Surrogate-model predictions

compound  theory  remark  result
rock salt-structured vanadium nitride (110)–titanium(0001) interface  ML-estimated r2SCAN+rVV10  this method has passed no lab check, and failed one on pairs that react  reversible work per unit area to separate the interface into two free surfaces 5.15 J m⁻²
TaN-ended tantalum nitride (10−11) (tungsten carbide type)–aluminum(111) interface  ML-estimated r2SCAN+rVV10  this method has passed no lab check, and failed one on pairs that react  reversible work per unit area to separate the interface into two free surfaces 2.92 J m⁻²
copper(110) (Fm-3m)/tetraindium tritelluride (010) (Pnnm) stack  ML-estimated r2SCAN+rVV10  this method failed a lab check: work of separation  work per unit area to separate the interface into two free surfaces 0.94 J m⁻²
Y₅Ge₃(10-10) (P6₃/mcm)/iron monostannide (20-21) (P6/mmm) stack  ML-estimated r2SCAN+rVV10  -  work per unit area to separate the interface into two free surfaces 2.38 J m⁻²
ZrPtGe(100) (Pnma)/zirconia(100) (P4₂/nmc) stack  ML-estimated r2SCAN+rVV10  this method failed a lab check: work of separation  work per unit area to separate the interface into two free surfaces 2.71 J m⁻²
AlTi₄N₃(0001) (P6₃/mmc)/TmTl(100) (Pm-3m) stack  ML-estimated r2SCAN+rVV10  -  work per unit area to separate the interface into two free surfaces 3.32 J m⁻²
I4/mcm Ta2Si(112) on Pm-3m BaNbO3(111)  ML-estimated r2SCAN+rVV10  -  work per unit area to separate the interface into two free surfaces 3.11 J m⁻²
Pm-3m VRh3(111) on P63/mcm Ta5N6(0001)  ML-estimated r2SCAN+rVV10  -  work per unit area to separate the interface into two free surfaces 3.33 J m⁻²